Machine-learning estimates, not calculations

zinc blende aluminum arsenide, V_{Al}-V_{Al} complex
functional: estimated DFT-HSE06
binding energy (positive = bound) for Fermi energy at the conduction band edge: -2.06 eV

zinc blende SiGe, Cr_{i}-Sc_{Si} complex, ordered mixed crystal
functional: estimated DFT-HSE06
binding energy (positive = bound) for Sc_{Si}⁻ + Cr_{i}⁺ -> (Sc_{Si}-Cr_{i})⁰: 0.65 eV

rutile tin dioxide (space group P4_2/mnm), Be_{i}-Sb_{Sn} complex
functional: surrogate DFT-HSE06
binding energy (positive = bound) for Fermi energy at mid-gap: -0.77 eV

corundum (alumina), O_{i}-Li_{Al} complex
functional: surrogate DFT-HSE06
binding energy (positive = bound) for Li_{Al}⁺ + O_{i}⁺ -> (Li_{Al}-O_{i})²⁺: 1.48 eV

diamond cubic silicon (space group Fd-3m), Al_{Si}-Ag_{Si} complex
functional: ML-DFT-HSE06
binding energy (positive = bound) for Ag_{Si}⁺ + Al_{Si}⁻ + h⁺ -> (Ag_{Si}-Al_{Si})⁺: 1.32 eV

zinc blende gallium arsenide (space group F-43m), Sn_{Ga}-Cd_{Ga} complex
functional: estimated DFT-HSE06
binding energy (positive = bound) for Fermi energy at the valence band edge: 0.27 eV

ferroelectric orthorhombic hafnium oxide, Te_{O}-La_{Hf} complex
functional: ML-predicted DFT-HSE06
binding energy (positive = bound) for La_{Hf}⁻ + Te_{O}⁰ -> (La_{Hf}-Te_{O})⁻: 0.42 eV

monoclinic gallium oxide, Si_{Ga}-Hf_{Ga} complex
functional: ML-estimated DFT-HSE06
binding energy (positive = bound) for Fermi energy at the conduction band edge: -0.28 eV

diamond-cubic germanium, Mg_{Ge}-B_{Ge} complex
functional: ML-predicted DFT-HSE06
binding energy (positive = bound) for Fermi energy at the conduction band edge: -0.39 eV

monoclinic IGZO (InGaZnO4) (space group P2/m), Zr_{In}-I_{O} complex, ordered mixed crystal
functional: ML-DFT-HSE06
binding energy (positive = bound) for I_{O}³⁺ + Zr_{In}⁺ -> (I_{O}-Zr_{In})⁴⁺: -0.71 eV

α-quartz SiO2 (space group P3221), Be on Si's site next to a vacancy of Si
functional: ML-estimated DFT-HSE06
binding energy (positive = bound) for neutral pair from neutral constituents: 2.36 eV

monoclinic HZO (HfZrO4) (space group Pc), Si_{Zr}-C_{O} complex, ordered mixed crystal
functional: estimated DFT-HSE06
binding energy (positive = bound) for C_{O}⁶⁺ + Si_{Zr}⁰ -> (C_{O}-Si_{Zr})⁶⁺: 2.57 eV

tetragonal SrTiO3 (space group I4/mcm), Fe on Ti's site next to P on Sr's site
functional: ML-DFT-HSE06
binding energy (positive = bound) for Fe_{Ti}²⁻ + P_{Sr}⁻ -> (Fe_{Ti}-P_{Sr})³⁻: 0.25 eV

wurtzite AlN (space group P63mc), interstitial Ni next to interstitial vanadium (V, which isn't a vacancy)
functional: ML-predicted DFT-HSE06
binding energy (positive = bound) for Ni_{i}²⁺ + vanadium_{i}³⁺ -> (Ni_{i}-vanadium_{i})⁵⁺: -2.27 eV

zinc blende cadmium telluride, Na_{Cd}-N_{Te} complex
functional: ML-predicted DFT-HSE06
binding energy (positive = bound) for N_{Te}⁻ + Na_{Cd}⁻ -> (N_{Te}-Na_{Cd})²⁻: 0.13 eV

m-zirconia, Ta_{Zr}-Al_{Zr} complex
functional: ML-estimated DFT-HSE06
binding energy (positive = bound) for Al_{Zr}⁰ + Ta_{Zr}⁺ -> (Al_{Zr}-Ta_{Zr})⁺: 0.14 eV

α-gallium nitride, Nb_{Ga}-C_{Ga} complex
functional: estimated DFT-HSE06
binding energy (positive = bound) for neutral pair from neutral constituents: 1.01 eV

bixbyite In2O3 (space group Ia-3), Cd on In's site next to interstitial H
functional: ML-estimated DFT-HSE06
binding energy (positive = bound) for Cd_{In}⁰ + H_{i}⁺ -> (Cd_{In}-H_{i})⁺: 0.39 eV

zinc blende gallium antimonide, F_{Sb}-C_{Sb} complex
functional: estimated DFT-HSE06
binding energy (positive = bound) for neutral pair from neutral constituents: 0.68 eV

cubic boron nitride (BN) (space group F-43m), V_{B}-Hf_{B} complex
functional: estimated DFT-HSE06
binding energy (positive = bound) for Hf_{B}⁺ + V_{B}⁰ -> (Hf_{B}-V_{B})⁺: 1.83 eV

cubic yttrium oxide, Mn_{i}-Mo_{Y} complex
functional: ML-estimated DFT-HSE06
binding energy (positive = bound) for Mo_{Y}⁻ + Mn_{i}⁻ -> (Mo_{Y}-Mn_{i})²⁻: 1.15 eV

wurtzite zinc oxide (space group P6_3mc), Li_{Zn}-As_{Zn} complex
functional: ML-DFT-HSE06
binding energy (positive = bound) for Fermi energy at the valence band edge: 1.39 eV

2H-molybdenum disulfide (space group P6_3/mmc), F_{S}-As_{Mo} complex
functional: surrogate DFT-HSE06
binding energy (positive = bound) for As_{Mo}⁻ + F_{S}⁰ -> (As_{Mo}-F_{S})⁻: 0.54 eV

tetragonal hafnium silicate (HfSiO4) (space group I4_1/amd), F_{O}-C_{O} complex
functional: ML-DFT-HSE06
binding energy (positive = bound) for C_{O}⁻ + F_{O}⁺ -> (C_{O}-F_{O})⁰: 0.99 eV

orthorhombic disilicon dinitride oxide (Si2N2O) (space group Cmc2_1), Lu_{Si}-C_{N} complex
functional: ML-DFT-HSE06
binding energy (positive = bound) for Fermi energy at the valence band edge: 1.42 eV

tungstenite (tungsten disulfide) (space group P6_3/mmc), Sc_{W}-Mo_{W} complex
functional: ML-predicted DFT-HSE06
binding energy (positive = bound) for Mo_{W}⁰ + Sc_{W}⁻ -> (Mo_{W}-Sc_{W})⁻: -0.11 eV

zinc blende boron arsenide, V_{B}-O_{As} complex
functional: ML-DFT-HSE06
binding energy (positive = bound) for neutral pair from neutral constituents: 2.2 eV

rutile (titanium dioxide), V_{O}-C_{O} complex
functional: ML-DFT-HSE06
binding energy (positive = bound) for neutral pair from neutral constituents: 1.63 eV

cubic magnesium oxide (MgO) (space group Fm-3m), Sc_{Mg}-Nb_{Mg} complex
functional: ML-estimated DFT-HSE06
binding energy (positive = bound) for Nb_{Mg}³⁺ + Sc_{Mg}⁺ -> (Nb_{Mg}-Sc_{Mg})⁴⁺: -1.26 eV

β-Si3N4 (space group P63/m), Ge on Si's site next to P on Si's site
functional: surrogate DFT-HSE06
binding energy (positive = bound) for neutral pair from neutral constituents: 0.17 eV

4H-SiC (space group P63mc), interstitial Cu next to interstitial O
functional: ML-DFT-HSE06
binding energy (positive = bound) for Cu_{i}⁺ + O_{i}²⁻ -> (Cu_{i}-O_{i})⁻: 1.55 eV

zircon (ZrSiO4), Sb_{Zr}-Ga_{Zr} complex
functional: ML-estimated DFT-HSE06
binding energy (positive = bound) for Ga_{Zr}⁻ + Sb_{Zr}⁻ -> (Ga_{Zr}-Sb_{Zr})²⁻: -0.07 eV